All results below come from a machine-learned surrogate that estimates what the named method would give; none is a calculation or measurement. Some random noise has been added.

Based on ML-predicted HSE06, the binding energy Eb (energy released on pairing) for neutral defects for the V_In–Na_In center in indium phosphide (InP) is estimated at about 0.50 eV.
The binding energy (positive if they attract) (between neutral defects) obtained with ML-predicted HSE06 for a Nb interstitial defect adjacent to a F atom occupying an O lattice site in InGaZnO4 (IGZO) (P2/m, compositionally ordered alloy) is -0.28 eV.
The ML-predicted HSE06 prediction for the binding energy (positive if they attract) (between neutral defects) of Se on As's site next to interstitial W in zinc-blende AlAs (F-43m) is 0.32 eV.
Note that the ML-predicted HSE06 pair dissociation energy (energy needed to split the neutral pair into isolated neutral defects) for the nearest-neighbour pair of an added chlorine atom on top of the layer and the hafnium adatom in MoSe2 monolayer is 3.2 eV.
The binding energy of the complex (neutral defects, positive if bound) for P on N's site next to interstitial Zn in Si2N2O (Cmc21), according to ML-predicted HSE06, is 1.59 eV.
Entry for the sulfur-on-Mo substitution and one silicon atom in place of a host Te atom on neighbouring sites in MoTe2 monolayer (remark: all defects neutral): ML-predicted HSE06 pair binding energy = 1.9 eV.
Question: For the complex formed by a B interstitial and a Ru interstitial in fluorite ceria, what is the pair binding energy (positive if bound) for neutral defects in ML-predicted HSE06? Answer: 0.2 eV.
As for one sodium atom adsorbed on the sheet adjacent to the nickel adatom in MoTe2 monolayer, the defect-pair binding energy (all species neutral, positive for attraction) with ML-predicted HSE06 comes out at 1.31 eV.
If you need the binding energy (positive if they attract) (between neutral defects) for the Cᵢ–Ag_{Si} center in 4H-silicon carbide, ML-predicted HSE06 gives about 1.4 eV.
The association energy (neutral defects, isolated defects minus complex) that ML-predicted HSE06 assigns to a vacancy of O next to interstitial O in theta-Al2O3 (C2/m) is 9.1 eV.
